ML-r²SCAN+rVV10 predicts that a P6_3/m Nb3Te4 (10-10)/I-42d copper indium sulfide (110) stack (remark: this method failed a lab check) has a work of separation of 1.1 J/m².
ML-r²SCAN+rVV10 predicts that a Pnma magnesium orthosilicate (101)/F-43m aluminum antimonide (100) stack (remark: this method failed a lab check) has a work of separation of 1.5 J/m².
ML-r²SCAN+rVV10 gives Pmn21 Cu2MgSiSe4(010) on Pm-3m MgAu(111) (remark: this method failed a lab check) a work of separation of 0.9 J/m².
ML-r²SCAN+rVV10 gives a Fm-3m sodium chloride (100)/I-42d zinc cyanamide (110) stack (remark: this method failed a lab check) a work of separation of 0.3 J/m².
ML-r²SCAN+rVV10 gives a P6_3/mmc titanium monoselenide (10-10)/Fm-3m copper (111) stack (remark: this method failed a lab check) a work of separation of 1.7 J/m².
ML-r²SCAN+rVV10 gives a Pna2_1 magnesium silicon nitride (100)/P-3m1 Ge2As2Te5 (0001) stack (remark: this method failed a lab check) a work of separation of 0.5 J/m².
ML-r²SCAN+rVV10 predicts that a R-3m strontium nitride bromide (0001)/Pm-3m Ti3AlN (111) stack (remark: this method failed a lab check) has a work of separation of 1.0 J/m².
ML-r²SCAN+rVV10 gives F-43m GaAs(100) on Pnma Pt3Ge2(001), fit 2 (remark: this method failed a lab check) a work of separation of 1.8 J/m².
ML-r²SCAN+rVV10 predicts that a R-3c gallium oxide (0001)/F-43m SiGe (110) stack (remark: this method failed a lab check) has a work of separation of 1.4 J/m².
ML-r²SCAN+rVV10 gives an I4/mmm Hf3Te2 (001)/Pnma cesium sulfide (001) stack (remark: this method failed a lab check) a work of separation of 0.3 J/m².
ML-r²SCAN+rVV10 gives Imm2 Cu2SnTe3(010) on I-43d Bi4Ge3O12(110) (remark: this method failed a lab check) a work of separation of 0.5 J/m².
ML-r²SCAN+rVV10 predicts that an I4/mcm dizirconium silicide (101)/Cmcm BaPdS2 (110) stack (remark: this method failed a lab check) has a work of separation of 2.4 J/m².
ML-r²SCAN+rVV10 gives a P-6m2 tungsten mononitride (0001)/R3c zinc metastannate (11-20) stack (remark: this method failed a lab check) a work of separation of 4.1 J/m².
ML-r²SCAN+rVV10 predicts that P3221 SiO2(01-11) on Cmc21 Bi2SiO5(110) (remark: this method failed a lab check) has a work of separation of 1.9 J/m².
ML-r²SCAN+rVV10 gives Fm-3m Co2MnSi(110) on Pm-3m VIr3(110) (remark: this method failed a lab check) a work of separation of 5.0 J/m².
ML-r²SCAN+rVV10 predicts that Pnma IrGe(101) on Fm-3m VH2(111) (remark: this method failed a lab check) has a work of separation of 2.3 J/m².